To the reader: each result here is what a machine-learned model estimates the named functional would give, not a calculation or measurement. Some random noise has been added.

Result for Pt on Ge's site next to Sn on Ge's site in diamond-cubic Ge (Fd-3m), ML-estimated HSE06 level, binding energy (positive if they attract) (between neutral defects): 0.5 eV.
The ML-estimated r2SCAN+rVV10 prediction for the work of separation of palladium(111) on strontium stannate (001) with chlorine at 3/4 monolayer coverage between them (remark: this method failed a lab check: a work of adhesion's change between two substrates) is 0.8 J m⁻².
ML-estimated r²SCAN | indium(101) bonded to Ti-terminated pentatitanium trisilicide (0001) with 9.8 atoms/nm² of nitrogen in between (remark: not checked against measurements) | relaxed interfacial work of separation | about 1.00 J m⁻²
The ML-estimated HSE06 binding energy Eb for neutral defects (energy cost of separating the pair) for a pair made of a Pt-on-Si substitution and a vanadium interstitial in zinc-blende GeSi (ordered alloy structure) is about 1.7 eV.
ML-estimated HSE06 | a monovacancy with three Mg substituted in its first shell in Ge with the sulfur interstitial attached | interstitial detachment energy (cost of moving the added interstitial far from the cluster, all species neutral) | 4.79 eV
For one fluorine atom in an interstitial position sitting between the AuZn film and the silicon(110) surface (remark: an idealized interface), the ML-estimated r²SCAN segregation energy is -1.7 eV.
Modelling a Ga–Cu defect pair (Ga(Al)–Cu(i)) in alpha-aluminum oxide (R-3c) with ML-estimated HSE06, one finds that the pairing energy for neutral pair from neutral constituents (energy released on pairing) is 0.9 eV.
Our ML-estimated r²SCAN estimate of the interfacial segregation energy for carbon on a host lattice site at an interface site in the calcium/SiGe(100) stack (remark: an idealized interface) is 0.3 eV.
Going by ML-estimated r²SCAN, the minimum segregation energy (interface minus semiconductor interior, at the most favourable site) for substitutional gallium on the Si site at an interface site in the NbRh$_{3}$/silicon(100) stack (remark: an idealized interface) should be -1.3 eV.
The ML-estimated HSE06 pair binding energy (positive means attraction) for neutral defects for Cl on Si's site next to Ru on Si's site in diamond cubic Si (Fd-3m) is about 2.2 eV.
ML-estimated HSE06 binding energy E_b for neutral defects (energy released on pairing) for the titanium–gold complex (Tiᵢ–Auᵢ) in cubic diamond (carbon): 3.0 eV.
The ML-estimated HSE06 value of the binding energy (positive if they attract) (between neutral defects) for interstitial Mo next to interstitial W in wurtzite AlN (P63mc) is about 2.50 eV.
Modelling a vacant site bordered by three Ga and one Al in substitutional positions in Si (remark: all defects neutral) with ML-estimated HSE06, one finds that the total vacancy-dopant binding energy is 5.71 eV.
The predicted interfacial segregation energy for substitutional arsenic on the Si site at the junction of tantalum (bcc) and silicon(110) (remark: an idealized interface), using ML-estimated r²SCAN, is -0.6 eV.
The ML-estimated r²SCAN prediction for the segregation energy (dopant energy at the best interface site minus that inside the semiconductor) of a single magnesium atom replacing Ge at the junction of iron (bcc) and germanium(110) (remark: an idealized interface) is -1.75 eV.
At the ML-estimated HSE06 level, the pairing energy (neutral pair from neutral constituents, energy cost of separating the pair) for substitutional F adjacent to a Co interstitial in diamond cubic silicon is 2.4 eV.
Turning to a complex of substitutional Cd on the La site and substitutional Ge on the La site (Cd_La–Ge_La) in hexagonal La₂O₃ (P3̄m1), the ML-estimated HSE06 pair binding energy (isolated defects minus complex) for neutral pair from neutral constituents amounts to about 3.73 eV.
